{"formula": "Sr-terminated orthorhombic perovskite-structured SrZrO3(010) with a Sb(0001) overlayer", "xc": "ML-r²SCAN+rVV10 with HSE06 band edges", "electron barrier [eV]": 3.30}
{"formula": "rock salt-structured CaO(001) with a CuAu(101) overlayer", "xc": "ML-r²SCAN+rVV10 with HSE06 band edges", "electron barrier [eV]": 3.16}